Surrogate-model predictions

[estimated r2SCAN+rVV10] P-6m2 NbN (10-12) grown on R-3c InF3 (01-12) (remark: this method failed a lab check: work of separation): work of separation = 2.67 J/m²
[estimated r2SCAN+rVV10] Pm-3m LaSn3 (100) grown on P6_3/mmc Re (0001): work of separation = 2.93 J/m²
[estimated r2SCAN+rVV10] Fd-3m YNi2 (111) grown on P6_3/mmc Cr2AlC (0001): work of separation = 3.73 J/m²
[estimated r2SCAN+rVV10] film of Ru (0001) on W5Si3-type W5Si3 (101) (remark: this method has passed no lab check, and failed one on pairs that react): work of separation = 5.37 J/m²
[estimated r2SCAN+rVV10] Pnma Ca3SiO (001) grown on P4_2/mnm SnO2 (110): work of separation = 2.07 J/m²
[estimated r2SCAN+rVV10] I4/mcm Cr5B3 (101) grown on R-3m Ti5Al2C3 (0001): work of separation = 5.23 J/m²
[estimated r2SCAN+rVV10] Pm-3m KHgF3(100) on P-3m1 MgCl2(0001): work of separation = 0.23 J/m²
[estimated r2SCAN+rVV10] P-6m2 MoP (10-11) grown on Cmcm YGe (010): work of separation = 3.19 J/m²
[estimated r2SCAN+rVV10] Fm-3m NdTe (100) grown on P-3m1 Nd2O3 (0001) (remark: this method failed a lab check: work of separation): work of separation = 0.94 J/m²
[estimated r2SCAN+rVV10] film of Pb (001) on WC-terminated ζ-Fe2N-type W2C (110) (remark: this method has passed no lab check, and failed one on pairs that react): work of separation = 1.8 J/m²
[estimated r2SCAN+rVV10] Fm-3m PtIn2 (110) grown on Immm V3B4 (001): work of separation = 2.92 J/m²
[estimated r2SCAN+rVV10] Fd-3m LaPt2 (111) grown on I4/mcm Pt3Ge (101): work of separation = 3.69 J/m²
[estimated r2SCAN+rVV10] Fm-3m Be2C (111) grown on R-3m B6As (0001): work of separation = 1.7 J/m²
[estimated r2SCAN+rVV10] P4/mmm MnAl (001) grown on Cmc2_1 Si2N2O (100) (remark: this method failed a lab check: work of separation): work of separation = 2.71 J/m²
[estimated r2SCAN+rVV10] film of Pb (111) on rock salt-type HfC (001) (remark: this method has passed no lab check, and failed one on pairs that react): work of separation = 1.42 J/m²
[estimated r2SCAN+rVV10] I4/mmm WSi2(001) on Pnma Sr2Sn(001) (remark: this method failed a lab check: work of separation): work of separation = 1.82 J/m²